Machine-learning estimates, not calculations

cubic CuAu<sub>3</sub>(111)/tetragonal LaCuOS(001) interface by ML-r²SCAN+rVV10 (remark: this method failed a lab check: work of separation) → work of separation W<sub>sep</sub> 1.5 J/m2
hexagonal AuSn(10-10)/cubic Au(100) interface by ML-r²SCAN+rVV10 → work of separation W<sub>sep</sub> 1.8 J/m2
cubic K<sub>3</sub>OI(110)/rhombohedral RbHoO<sub>2</sub>(10-14) interface by ML-r²SCAN+rVV10 → work of separation W<sub>sep</sub> 0.3 J/m2
orthorhombic BaAg<sub>2</sub>(112)/tetragonal TaRu(101) interface by ML-r²SCAN+rVV10 → work of separation W<sub>sep</sub> 2.3 J/m2